formula	symmetry	theory	me* [m_0]
orthorhombic LiPOS	No. 57	ML-DFT-r2SCAN	0.65
orthorhombic BaHo2MgO5	No. 71	ML-r2SCAN+U	0.70